Machine-learning estimates, not calculations

crystal & functional & work of separation per unit area [J m-2] \\
\hline
FeNi (101) [P4/mmm] on top of Ti$_3$Al (0001) [P6$_3$/mmc] & ML-estimated r2SCAN+rVV10 & 4.36 \\